crystal & method & remark & result \\
\hline
junction between SiGe (Ge fraction 0.71875) and Al$_{0.625}$Ga$_{0.375}$As$_{0.8125}$P$_{0.1875}$, pseudomorphic on GaAs(001) & ML-HSE06+SOC & this method failed a lab check & hole barrier from Si$_{0.28125}$Ge$_{0.71875}$ into Al$_{0.625}$Ga$_{0.375}$As$_{0.8125}$P$_{0.1875}$ 0.81 eV \\
junction between GaSb and MgSTe (Te fraction 0.5625), pseudomorphic on GaSb(001) & ML-HSE06+SOC & this method failed a lab check & hole barrier from GaSb into MgS$_{0.4375}$Te$_{0.5625}$ 1.65 eV \\
In0.0625Ga0.9375Sb/GaSb on InAs(001) & ML-HSE06+SOC & this method failed a lab check & hole barrier from In$_{0.0625}$Ga$_{0.9375}$Sb into GaSb 0.03 eV \\
junction between InGaAs (In fraction 0.8125) and InAs, pseudomorphic on GaAs$_{0.25}$Sb$_{0.75}$(001) & ML-HSE06+SOC & this method failed a lab check & hole barrier from In$_{0.8125}$Ga$_{0.1875}$As into InAs -0.04 eV \\